{"formula": "Ti5Ir6Cu intermetallic", "sg": "Immm, orthorhombic", "xc": "ML-r²SCAN", "elastic constant (C66) [GPa]": 121.4}
{"formula": "LiGe", "sg": "P213", "case": "at 300 K", "xc": "ML-r²SCAN", "heat capacity weighted anharmonic linewidth percent of frequency": 5.63}
{"formula": "cesium praseodymium telluride CsPrTe2", "sg": "R-3m, rhombohedral", "case": "at 300 K", "xc": "ML-r²SCAN+rVV10", "median speed (heat carriers) [km/s]": 1.42}
{"formula": "Cr2B", "sg": "I4/mcm", "xc": "ML-r²SCAN", "absorption of a small sphere in water (700 to 1350 nm) [μm²/μm³]": 3.56}
{"formula": "Ba8Sb5Br", "sg": "I-4, tetragonal", "xc": "ML-r²SCAN+rVV10", "cohesive energy with spin-orbit coupling [eV/atom]": 3.79}
{"formula": "C9H10Cl2O", "sg": "P-1, triclinic", "xc": "ML-r²SCAN+rVV10 shifted to the HSE06 gap", "Abbe number": 29.3}
{"formula": "BiPSe3", "sg": "R-3, rhombohedral", "xc": "ML-HSE06", "estimated least direct gap [eV]": 1.57}
{"formula": "Ac2SiAgGe3N4", "sg": "Cmcm, orthorhombic", "xc": "ML-r²SCAN", "resistivity times mean free path along worst axis [×10⁻¹⁶ Ω m²]": 308}
{"formula": "RbVMo2O8", "sg": "P-3m1", "xc": "ML-r²SCAN+U", "Young's modulus [GPa]": 57}
{"formula": "Ba8In12Bi15 intermetallic", "sg": "Cmce, orthorhombic", "xc": "ML-r²SCAN+rVV10", "interband ε2 (3 eV)": 16.4}
{"formula": "SnGeAsP", "sg": "Cc, monoclinic", "xc": "ML-r²SCAN", "distance to the next valence band [eV]": 0.322}
{"formula": "LaAu9Zn3", "sg": "C2/m", "xc": "ML-r²SCAN", "lowest plasma frequency [eV]": 4.51}